Neural-network predictions for real and hypothetical materials (not calculations).

Formula	Space group	Method	r2SCAN band gap with spin-orbit coupling [eV]
Ag3Bi2ScTe6	P3	ML-r2SCAN+SOC	0.4